Neural-network predictions for possibly hypothetical materials

Q: What does ML-r2SCAN meta-GGA give for BaNbSbO6 [P-31c]?
A: The electron Frohlich coupling is 4.

Task: estimate the ML-r2SCAN meta-GGA result for tetragonal Ag2PdF4 [#139].
Answer: electron Frohlich coupling 3.5

Q: What does ML-r2SCAN meta-GGA give for orthorhombic LaRhO3?
A: The electron Frohlich coupling is 1.7.

Task: estimate the ML-r²SCAN+rVV10 and r²SCAN result for Na4PbCl6 [R-3c].
Answer: electron Frohlich coupling 6

Q: What does ML-r²SCAN+rVV10 and r²SCAN give for monoclinic K6In10Te3Cl36 [#14]?
A: The electron Frohlich coupling is 8.

Task: estimate the ML-r2SCAN meta-GGA result for monoclinic CuZrGe2O7 [#5].
Answer: electron Frohlich coupling 7

Q: What does ML-r2SCAN meta-GGA give for orthorhombic BaSrTa2O7 [#71]?
A: The electron Frohlich coupling is 2.8.

Q: What does ML-r2SCAN meta-GGA give for tetragonal Hf3Ta2SeO13 [#107]?
A: The electron Frohlich coupling is 3.7.

Task: estimate the ML-r2SCAN meta-GGA result for rhombohedral Cs2NaAlH6 [#166].
Answer: electron Frohlich coupling 1.5

Q: What does ML-r2SCAN meta-GGA give for orthorhombic CaNdAl3O7 [#35]?
A: The electron Frohlich coupling is 2.6.

Q: What does ML-r2SCAN meta-GGA give for orthorhombic K2MgBeP2 [#72]?
A: The electron Frohlich coupling is 1.3.

Task: estimate the ML-r²SCAN+rVV10 and r²SCAN result for orthorhombic Cs2S [#62].
Answer: electron Frohlich coupling 2.3

Task: estimate the ML-r2SCAN meta-GGA result for rhombohedral LiAsF6 [#148].
Answer: electron Frohlich coupling 5

Task: estimate the ML-r²SCAN+rVV10 and r²SCAN result for rhombohedral Zn2P2Te6 [#148].
Answer: electron Frohlich coupling 0.5

Q: What does ML-r2SCAN meta-GGA give for K2MgF4 [I4/mmm]?
A: The electron Frohlich coupling is 5.

Task: estimate the ML-r2SCAN meta-GGA result for Zn3(AsO4)2 [P21/c].
Answer: electron Frohlich coupling 2.2

Task: estimate the ML-r2SCAN meta-GGA result for triclinic Ba4Ga2TeS3O18 [#1].
Answer: electron Frohlich coupling 7

Task: estimate the ML-r2SCAN meta-GGA result for Cs3OCl [P63/mmc].
Answer: electron Frohlich coupling 3.2

Q: What does ML-r2SCAN meta-GGA give for tetragonal LiCuSe [#129]?
A: The electron Frohlich coupling is 0.5.

Task: estimate the ML-r2SCAN meta-GGA result for triclinic Rb4Ga3AlTe8 [#1].
Answer: electron Frohlich coupling 2.0

Task: estimate the ML-r2SCAN meta-GGA result for tetragonal NaCuSe [#129].
Answer: electron Frohlich coupling 0.6

Task: estimate the ML-r2SCAN meta-GGA result for SnAs2O7 [P-1].
Answer: electron Frohlich coupling 1.9

Q: What does ML-r2SCAN meta-GGA give for LiYGeO4 [Pbcn]?
A: The electron Frohlich coupling is 2.1.

Task: estimate the ML-r2SCAN meta-GGA result for monoclinic AlRhZrO5 [#9].
Answer: electron Frohlich coupling 2.4

Task: estimate the ML-r²SCAN+rVV10 and r²SCAN result for monoclinic Ag(CH3)2Br [#15].
Answer: electron Frohlich coupling 2.6

Task: estimate the ML-r²SCAN+rVV10 and r²SCAN result for monoclinic Ba3Ge2As4 [#15].
Answer: electron Frohlich coupling 0.9

Q: What does ML-r2SCAN meta-GGA give for triclinic C15H11N3O6 [#2]?
A: The electron Frohlich coupling is 5.

Task: estimate the ML-r2SCAN meta-GGA result for tetragonal Cs3CaEr3GeO9 [#83].
Answer: electron Frohlich coupling 2.6

Q: What does ML-r2SCAN meta-GGA give for TmAg3S3 [R-3]?
A: The electron Frohlich coupling is 1.0.

Q: What does ML-r²SCAN+rVV10 and r²SCAN give for tetragonal Cs9Rb3Pb4F20 [#123]?
A: The electron Frohlich coupling is 7.

Q: What does ML-r2SCAN meta-GGA give for tetragonal BaNa2O2 [#141]?
A: The electron Frohlich coupling is 3.3.